Properties predicted by machine learning for possibly hypothetical materials (not first-principles results).

ML-r2SCAN gives Pt13Te15 (R3m, #160) a plasma frequency of 2.85 eV.
ML-r2SCAN predicts that V4GeC2P (Cmm2, #35) has a plasma frequency of 3.24 eV.
ML-r2SCAN predicts that Pu2Mo3Si4 (P2_1/c, #14) has a plasma frequency of 1.56 eV.
ML-r2SCAN gives FeCu2Al4 (R-3m, #166) a plasma frequency of 3.66 eV.
ML-r2SCAN predicts that Ti2In4Ag5Pd5 (P3, #143) has a plasma frequency of 2.87 eV.
ML-r2SCAN gives Sc2FePdZn4 (Amm2) a plasma frequency of 3.22 eV.
ML-r2SCAN gives HfBeGe (P6_3/mmc, #194) a plasma frequency of 2.72 eV.
ML-r2SCAN predicts that Y2Ti4Zn11Pd2Rh4 (P-6m2) has a plasma frequency of 2.73 eV.
ML-r2SCAN gives Sr8LiHfIn2 (P4/mmm, #123) a plasma frequency of 1.75 eV.
ML-r2SCAN predicts that MgTiMn3CrS10 (R-3m, #166) has a plasma frequency of 1.49 eV.
ML-r2SCAN+rVV10 predicts that TiHg2Te2S (P21/m) has a plasma frequency of 1.03 eV.
ML-r2SCAN gives Pt2ZnIn2 (P-3m1, #164) a plasma frequency of 6.30 eV.
ML-r2SCAN predicts that CaCu3Si2 (C2/m, #12) has a plasma frequency of 4.63 eV.
ML-r2SCAN predicts that Ba2Pd2Pt (Immm, #71) has a plasma frequency of 2.03 eV.
ML-r2SCAN predicts that PdGe2 (I4/mcm) has a plasma frequency of 6.03 eV.
ML-r2SCAN gives Cr3Tc2C4 (R3m, #160) a plasma frequency of 3.29 eV.
ML-r2SCAN gives NiCu6Zn5 (P4mm) a plasma frequency of 7.63 eV.
ML-r2SCAN gives LiRu7Rh4 (P-6m2, #187) a plasma frequency of 5.55 eV.
ML-r2SCAN predicts that Zr3TaNi2 (Fmm2) has a plasma frequency of 2.87 eV.
ML-r2SCAN gives ZrMg2Rh2 (I4/mmm) a plasma frequency of 4.02 eV.
ML-r2SCAN+rVV10 predicts that Mn2Nb4Cu3Mo19Rh6 (Pm, #6) has a plasma frequency of 2.93 eV.
ML-r2SCAN predicts that Ba4Mg5In15Pt6 (F-43m, #216) has a plasma frequency of 2.22 eV.
ML-r2SCAN gives Mg2Zr10Sc6Te2Ru (P-62m, #189) a plasma frequency of 1.96 eV.
ML-r2SCAN+rVV10 predicts that Ba3Sr3PS4 (Immm, #71) has a plasma frequency of 2.01 eV.